Task: estimate the ML-r2SCAN+rVV10 with HSE06 band edges result for the Fm3̄m MgO(100)/I4/mmm Sr₃Ti₂O₇(001) interface.
Answer: valence offset (film less substrate) -0.35 eV

Q: What does ML-r2SCAN+rVV10 with HSE06 band edges give for the Fm3̄m LiCl(100)/C2/m MnPS₃(001) interface?
A: The valence offset (film less substrate) is -1.16 eV.

Q: What does ML-r2SCAN+rVV10 with HSE06 band edges give for the R3̄ ZnGeO₃(0001)/Fm3̄m Be₂C(111) interface?
A: The valence offset (film less substrate) is -4.09 eV.

Q: What does ML-r2SCAN+rVV10 with HSE06 band edges give for R-3c AlF3(01-12) on Ia-3 Y2O3(110)?
A: The valence offset (film less substrate) is -4.50 eV.

Q: What does ML-r2SCAN+rVV10 with HSE06 band edges give for the P6₃mc GaN(0001)A/Pnma GdScO₃(110) interface (remark: 4f levels left out)?
A: The valence offset (film less substrate) is 1.23 eV.

Q: What does ML-r2SCAN+rVV10 with HSE06 band edges give for the Pbam Ca₂SnO₄(010)/F4̄3m GaAs(111)A interface, lattice match 2?
A: The valence offset (film less substrate) is -2.88 eV.

Task: estimate the ML-r2SCAN+rVV10 with HSE06 band edges result for Fm-3m Li3Sb(111) on Fm-3m K2O(110).
Answer: valence offset (film less substrate) 2.30 eV

Q: What does ML-r2SCAN+rVV10 with HSE06 band edges give for the P3̄m1 BaMg₂P₂(0001)/P6₃/mmc WS₂(0001) interface?
A: The valence offset (film less substrate) is 0.81 eV.

Q: What does ML-r2SCAN+rVV10 with HSE06 band edges give for the P6₃mc CdS(112̄0)/P6₃mc BeO(101̄0) interface?
A: The valence offset (film less substrate) is 2.05 eV.

Task: estimate the ML-r2SCAN+rVV10 with HSE06 band edges result for the Fddd Ag₂SO₄(011)/Fd3̄m C(100) interface.
Answer: valence offset (film less substrate) -0.69 eV

Task: estimate the ML-r2SCAN+rVV10 with HSE06 band edges result for the P4₂/nmc HgI₂(001)/R3̄m Sr₃P₂O₈(011̄2) interface.
Answer: valence offset (film less substrate) 1.10 eV

Task: estimate the ML-r2SCAN+rVV10 with HSE06 band edges result for the Fm3̄m SnF₃(100)/Fm3̄m PbSe(100) interface, lattice match 2.
Answer: valence offset (film less substrate) -3.13 eV

Q: What does ML-r2SCAN+rVV10 with HSE06 band edges give for P-43m Cu3VS4(110) on Pm-3m SrTiO3(100)?
A: The valence offset (film less substrate) is 1.65 eV.

Q: What does ML-r2SCAN+rVV10 with HSE06 band edges give for P21/m Y2S3(10-1) on Pnma LaCrO3(110)?
A: The valence offset (film less substrate) is 1.11 eV.

Task: estimate the ML-r2SCAN+rVV10 with HSE06 band edges result for the P3₁21 BeF₂(101̄1)/P2₁/c As₂Se₃(010) interface.
Answer: valence offset (film less substrate) -6.17 eV

Task: estimate the ML-r2SCAN+rVV10 with HSE06 band edges result for Fm-3m SrTe(100) on Cmcm TlI(010).
Answer: valence offset (film less substrate) 0.67 eV

Task: estimate the ML-r2SCAN+rVV10 with HSE06 band edges result for the R3̄m Bi₂GeTe₄(0001)/Fd3̄m C(111) interface.
Answer: valence offset (film less substrate) 1.08 eV

Q: What does ML-r2SCAN+rVV10 with HSE06 band edges give for the P6₃/mmc LiO(101̄2)/F4̄3m TbNiSb(110) interface, lattice match 3 (remark: 4f levels left out)?
A: The valence offset (film less substrate) is -2.34 eV.

Task: estimate the ML-r2SCAN+rVV10 with HSE06 band edges result for the Pnnm RuP₂(101)/Pnnm FeSe₂(010) interface, lattice match 2.
Answer: valence offset (film less substrate) 0.13 eV

Q: What does ML-r2SCAN+rVV10 with HSE06 band edges give for P21/c TaON(100) on P-3m1 BaMg2P2(0001)?
A: The valence offset (film less substrate) is -2.28 eV.

Task: estimate the ML-r2SCAN+rVV10 with HSE06 band edges result for the P3̄m1 CaZn₂P₂(0001)/P2₁/m V₂O₅(001) interface.
Answer: valence offset (film less substrate) 2.35 eV

Q: What does ML-r2SCAN+rVV10 with HSE06 band edges give for the Fm3̄m CdF₂(111)/Fm3̄m CeO₂(111) interface?
A: The valence offset (film less substrate) is -1.94 eV.

Task: estimate the ML-r2SCAN+rVV10 with HSE06 band edges result for the Fm3̄m Rb₂Se(111)/F4̄3m CuCl(100) interface, lattice match 2.
Answer: valence offset (film less substrate) 0.31 eV

Task: estimate the ML-r2SCAN+rVV10 with HSE06 band edges result for the P6₃cm YInO₃(101̄0)/Fm3̄m Ba₂MgWO₆(100) interface.
Answer: valence offset (film less substrate) 0.15 eV